Output of a DFT surrogate for real and hypothetical materials

NiSnN2(116) slab [I-42d] by ML-r²SCAN => γ_surf 1.34 J/m^2
BiVPoO6(10-13) slab [P-31c] by ML-r²SCAN => γ_surf 0.40 J/m^2
ordered Mg0.5Cd0.5Te(11-23) slab [R-3m] by ML-r2SCAN+rVV10 => γ_surf 0.46 J/m^2
PtInS4(001) slab [P21/m] by ML-r2SCAN+rVV10 => γ_surf 0.20 J/m^2